A fitted model's guesses for possibly hypothetical materials (not calculations):

formula  symmetry  method  result
MnFe7Te4C7N  C2  ML-r2SCAN  elastic constant C33 128 GPa
In0.0625Ga0.9375As0.6875Sb0.3125/In0.1875Al0.8125As0.1875Sb0.8125 on In0.875Al0.125P(001)  -  ML-HSE06 with spin–orbit coupling  predicted band gap E_g of In₀.₁₈₇₅Al₀.₈₁₂₅As₀.₁₈₇₅Sb₀.₈₁₂₅ 1.00 eV
Ba5(TaO4)3Cl  P63/m  ML-r2SCAN shifted to the HSE06 gap  RI at 589 nm (polarization ⊥ c) 1.90
AuK₄RbP₂  P6₃/mmc  ML-r2SCAN with spin–orbit coupling  k-linear spin-splitting coefficient of the valence band 0.0000 eV Å
Co3Pt  P4/mmm  ML-r2SCAN  small-sphere absorption in water over the 700–1350 nm range 3.44 μm²/μm³
CaGe₂B₂H₂₄C₁₀N₆  C2/c  ML-r2SCAN+rVV10 and r2SCAN  effective LO phonon energy ħω_LO 32.8 meV
Y3Ga2Ni6Pb3  Cmcm  ML-r2SCAN  elastic constant C44 35.1 GPa
ZnSmSr₈N₇  Cmc2₁  ML-r2SCAN  elastic modulus 76 GPa